Estimated by a model fitted to DFT

We ran ML-estimated r2SCAN+rVV10 on Pm-3m TiRu(100) on P-3m1 Sc2C(0001) and found that its ideal work of separation (W_sep) is 3.69 J m-2.
When the Ba₂NF(101̄4)/In₄Sn₃O₁₂(001) interface is calculated with ML-estimated r2SCAN+rVV10, the ideal work of separation (W_sep) is 1.58 J m-2.
When the Nb₃Te(110)/MgTe(112̄0) interface is calculated with ML-estimated r2SCAN+rVV10 (remark: this method failed a lab check: work of separation), the ideal work of separation (W_sep) is 1.78 J m-2.
When the GaAs(110)/Ba₃MgNb₂O₉(112̄0) interface is calculated with ML-estimated r2SCAN+rVV10, the ideal work of separation (W_sep) is 1.03 J m-2.
When the V₂GaC(0001)/MoN(101̄1) interface is calculated with ML-estimated r2SCAN+rVV10, the ideal work of separation (W_sep) is 4.86 J m-2.
When Fm-3m Cu(110) on R3m GeTe(11-20) is calculated with ML-estimated r2SCAN+rVV10 (remark: this method failed a lab check: work of separation), the ideal work of separation (W_sep) is 1.87 J m-2.
When the CoPt(001)/Mg(0001) interface is calculated with ML-estimated r2SCAN+rVV10, the ideal work of separation (W_sep) is 3.49 J m-2.
We ran ML-estimated r2SCAN+rVV10 on Cd(0001)/PtSi(111) (remark: this method has passed no lab check, and failed one on pairs that react) and found that its separation work is 1.66 J m-2.
When Pm-3n Nb3Sn(111) on P-6m2 WN(0001) is calculated with ML-estimated r2SCAN+rVV10, the ideal work of separation (W_sep) is 5.2 J m-2.
When Pmmn TaNi3(010) on Fm-3m BaF2(110) is calculated with ML-estimated r2SCAN+rVV10 (remark: this method failed a lab check: work of separation), the ideal work of separation (W_sep) is 1.22 J m-2.
When Pm-3m Ti3AlN(100) on Pm-3n V3Si(100) is calculated with ML-estimated r2SCAN+rVV10, the ideal work of separation (W_sep) is 3.43 J m-2.
We ran ML-estimated r2SCAN+rVV10 on the LaMg₃(110)/VTc(110) interface and found that its ideal work of separation (W_sep) is 3.04 J m-2.
When the NbPd₃(101)/FeBO₃(0001) interface is calculated with ML-estimated r2SCAN+rVV10 (remark: this method failed a lab check: work of separation), the ideal work of separation (W_sep) is 2.78 J m-2.
We ran ML-estimated r2SCAN+rVV10 on the PtSn₂(111)/SrCN₂(011̄2) interface (remark: this method failed a lab check: work of separation) and found that its ideal work of separation (W_sep) is 0.52 J m-2.
We ran ML-estimated r2SCAN+rVV10 on Pm-3m Pd3Sn(100) on C2/m CuAl(001) and found that its ideal work of separation (W_sep) is 4.64 J m-2.
When the LaGa₂(101̄1)/As(0001) interface is calculated with ML-estimated r2SCAN+rVV10, the ideal work of separation (W_sep) is 0.85 J m-2.
When the 1T'-MoTe₂(001)/MgSe₂(110) interface is calculated with ML-estimated r2SCAN+rVV10 (remark: this method failed a lab check: work of separation), the ideal work of separation (W_sep) is 0.38 J m-2.
We ran ML-estimated r2SCAN+rVV10 on the Cs(110)/rhombohedral LaAlO₃(101̄4) interface (remark: this method failed a lab check: work of separation) and found that its ideal work of separation (W_sep) is 0.48 J m-2.
When Sn(100)/Nb₂O₅(110) is calculated with ML-estimated r2SCAN+rVV10 (remark: this method failed a lab check: a work of adhesion's change between two substrates), the separation work is 0.59 J m-2.
We ran ML-estimated r2SCAN+rVV10 on the WO₃(001)/Ta₂O₅(110) interface and found that its ideal work of separation (W_sep) is 0.3 J m-2.
We ran ML-estimated r2SCAN+rVV10 on the V₂AlC(0001)/Er₂O₂Se(0001) interface (remark: this method failed a lab check: work of separation) and found that its ideal work of separation (W_sep) is 2.41 J m-2.
When Pm-3m ErMg(110) on Fm-3m Cu(111) is calculated with ML-estimated r2SCAN+rVV10, the ideal work of separation (W_sep) is 2.88 J m-2.
When P63/mmc Ru(0001) on Fm-3m RbI(100) is calculated with ML-estimated r2SCAN+rVV10 (remark: this method failed a lab check: work of separation), the ideal work of separation (W_sep) is 0.6 J m-2.
When the Hf₅Si₃(101̄0)/Co₂FeAl(110) interface is calculated with ML-estimated r2SCAN+rVV10, the ideal work of separation (W_sep) is 4.34 J m-2.